Q: What does ML-r2SCAN + spin-orbit coupling give for ZnGeAsP (I212121)?
A: The conduction spin splitting is 0.1 meV.

Task: estimate the ML-r²SCAN result for LaMg2As2 (P42/mnm).
Answer: reflectance (650 nm) 24.8 %